{"formula": "hexagonal CdS", "sg": "P63mc, hexagonal", "case": "La_Cd, in the growth that favours it most", "xc": "ML-r2SCAN+rVV10 with HSE06 band edges", "remark": "further charges may be stable", "formation energy with Fermi level in mid gap [eV]": 0.49}